# Values estimated by a neural network for real and hypothetical materials (not first-principles results)

compound	symmetry	case	method	valence band maximum below the vacuum level [eV]
(100)-oriented KMnZrF₇ surface	C2/m, no. 12	from the bulk band edges	ML-HSE06	6.53
In2S3	P21/m	(111) surface, from the bulk band edges	ML-HSE06	6.87
(010)-oriented C₆H₄N₂O surface	P2₁/c, no. 14	from the bulk band edges	ML-HSE06	6.09
(231)-oriented Ga₂TeS₄ surface	I4/m, no. 87	from the bulk band edges	ML-HSE06	6.29
(100)-oriented Ca₂CdHgGe₂S₈ surface	Pna2₁, no. 33	from the bulk band edges	ML-HSE06	6.87
(010)-oriented CaLaGaO₄ surface	Pnma, no. 62	from the bulk band edges	ML-r²SCAN	5.29
(100)-oriented BaSe surface	Fm3̄m, no. 225	from the bulk band edges	ML-r2SCAN+rVV10	4.63
(011̄)-oriented CuC₂ZnH₂F surface	P1̄, no. 2	from the bulk band edges	ML-r2SCAN+rVV10	5.09